## β-(AlxGa1−x)2O3 (x = 0.25)/β-(AlxGa1−x)2O3 (x = 0.625) heterojunction, pseudomorphic on β-AlGaO3(001)
an ML model of a dielectric-dependent hybrid + spin-orbit coupling results
remark: this method failed a lab check
valence band lineup (first layer measured from the second layer): 0.2 eV

## β-(AlxGa1−x)2O3 (x = 0.625)/β-(AlxGa1−x)2O3 (x = 0.375) heterojunction, pseudomorphic on β-Ga2O3(001)
an ML model of a dielectric-dependent hybrid + spin-orbit coupling results
remark: this method failed a lab check
valence band lineup (first layer measured from the second layer): -0.1 eV